crystal; symmetry; method; remark; result
HfMg2N2(0001) slab; P-3m1, No. 164; ML-r2SCAN meta-GGA; -; work function Φ 4.13 eV
WFe3P4O16; Pmn21, No. 31; ML-HSE06 hybrid DFT; -; estimated energy band gap 1.47 eV
CsRuBr6H18Cl4O8; P-42m, No. 111; ML-HSE06 hybrid DFT; -; estimated energy band gap 2.27 eV
S40Si25Se20Sb15 glass; -; ML-r²SCAN+D3; a learned potential made the glass; form. energy -0.44 eV per atom
CuRhTe4; P-1, No. 2; ML-r²SCAN+rVV10; -; E_form -0.22 eV per atom
Ir2SmGe2(112) slab; I4/mmm, No. 139; ML-r2SCAN meta-GGA; -; work function Φ 4.47 eV
Sr3CaF8; Pm-3m, No. 221; ML-r2SCAN meta-GGA; -; E_form -3.92 eV per atom
Au3Zn7; C2/m; ML-r2SCAN meta-GGA; -; E_form -0.15 eV per atom
monoclinic Ba3As14(010)/trirutile Bi2MgO6(110), lattice match 2; -; ML-r²SCAN+rVV10; this method failed a lab check; work of separation 2.65 J m⁻²
Sr4Ag2HgCd3Nb6O24; C2/c; ML-HSE06 hybrid DFT; -; estimated energy band gap 3.31 eV
bilayer TaTe4Br; -; ML-r²SCAN+rVV10; this method failed a lab check; work of separation 0.300 J m⁻²
Ba4TeO13; P-4, No. 81; ML-HSE06 hybrid DFT; -; estimated energy band gap 3.34 eV
NiSc2Ge6; P1, No. 1; ML-r2SCAN meta-GGA; -; bulk modulus B0 94 GPa
cubic NbO(110) contact to columbite CaNb2O6(100); -; ML-r²SCAN+rVV10 with HSE06 band edges; this method failed a lab check; electron barrier height 0.76 eV
ScNaKCsF6; P21/c, No. 14; ML-r2SCAN meta-GGA; -; effective mass of holes 27.3 mₑ
HfAl2O5; Cmcm, No. 63; ML-r2SCAN meta-GGA; -; estimated energy band gap 5.59 eV